Predictions of a model fitted to DFT for possibly hypothetical materials (not first-principles results).

Zn3MoN4 (Pbca) by ML-r2SCAN => hole effective mass mp* 1.51 m_0
P21/m V2O5(001) on P63/mmc YSF(0001) by ML-r2SCAN+rVV10 with HSE06 band edges => valence band offset of the film with respect to the substrate -2.08 eV
Sb2GeO5 (P-1, No. 2), (010) facet by ML-r2SCAN+rVV10 => E_vac − E_VBM 6.07 eV
Ta2MoB6 (P6/mmm, No. 191), (10-13) facet by ML-r2SCAN => F adsorption energy (r2SCAN) -1.38 eV